A machine-learned model estimated all of the following values to approximate the stated functional; they are not calculations or measurements. Some random noise has been added.

Estimated HSE06 | a vacancy decorated with three Bi and one Ga on adjacent substitutional sites in silicon | total binding energy (neutral cluster relative to all its separate neutral parts, positive if bound) | 6.77 eV
Here the dopant segregation energy for an interstitial W atom at the amorphous ScTaO4/Si(001) interface (remark: an idealized interface; a learned potential made the glass) is given by estimated r2SCAN as about 0.46 eV.
Within estimated HSE06, the interstitial trapping energy for the Pt_i defect bound to a vacancy decorated with four P on adjacent substitutional sites in germanium (remark: all defects neutral) comes to 3.82 eV.
At the estimated HSE06 level, the interstitial-to-cluster binding energy for a dopant-vacancy complex of composition Mg2V in Ge (Fd-3m) after capturing an extra Pd atom between lattice sites (remark: all defects neutral) is 1.1 eV.
The relaxed work of separation (impurity left on the energetically preferred surface) for an overlayer of Bi(0001) on ruthenium diboride-type OsB2(110) with a sheet density of 1.1e15 Cl atoms per cm² at the buried interface (remark: not checked against measurements), according to estimated r2SCAN, is 0.28 J/m².
The estimated HSE06 functional places the pair dissociation energy (energy needed to split the neutral pair into isolated neutral defects) for Zn substituting for Ge next to a vacancy left by a missing Si atom in SiGe, ordered as zinc blende (the real alloy is random) at 1.2 eV.
Q: What is the estimated r2SCAN interfacial segregation energy (energy at the preferred interface site, taking the semiconductor interior as zero) for an interface between Ca and Si(111) containing substitutional Ge on the Si site (remark: an idealized interface)? A: about 0.0 eV.
Checked the estimated r2SCAN relaxed work of separation (impurity left on the energetically preferred surface) for an overlayer of Sc(0001) on sinoite-type Si2N2O(110) with N impurities at 1.4e15 cm⁻² at the buried interface (remark: not checked against measurements) and got about 1.16 J/m2.
The estimated r2SCAN+rVV10 prediction for the work of separation (relaxed, with the impurity staying on whichever surface gives the lower energy) of Ag(001)/Ti2N(101) (anti-rutile structure) with Zr at a coverage of 0.90 ML between film and substrate (remark: this method has passed no lab check, and failed one on pairs that react) is about 3.2 J/m².
Result for the 1NN complex of the O interstitial with a vacancy on the Zn sublattice in ZnSe (remark: all defects neutral), estimated HSE06 level, defect-defect binding energy: 1.1 eV.
Using estimated HSE06, we find that the interstitial trapping energy for a single Ni interstitial added to a vacancy with four Si on neighbouring lattice sites in Ge (remark: all defects neutral) is 3.4 eV.
Estimated association energy (energy released on pairing, with all species neutral) for Br occupying one Si site adjacent to the Ba-on-Si substitution in silicon (estimated HSE06): 3.3 eV.
For a complex of one F atom in an interstitial position and substitutional Cl on the N site at nearest-neighbour separation in wurtzite GaN, the complex binding energy (sum of the two neutral formation energies minus that of the neutral pair) expected from estimated HSE06 is 3.5 eV.
Density functional theory with estimated HSE06 puts the total vacancy-dopant binding energy for the vacancy-dopant cluster MgB3V in germanium (remark: all defects neutral) at 1.03 eV.
The estimated r2SCAN+rVV10 work of separation (relaxed, with the impurity staying on whichever surface gives the lower energy) for the Rh(111)/MgO(110) (rock salt structure) interface with 10.4 atoms of F per square nanometre (remark: this method failed a lab check: a work of adhesion's change between two substrates) is about 2.3 J/m2.
For a system consisting of interstitial Al at an interface site in the YGa2/Si(001) stack (remark: an idealized interface), the estimated r2SCAN segregation energy (best interface site versus semiconductor bulk, negative values favour pile-up) is -2.3 eV.
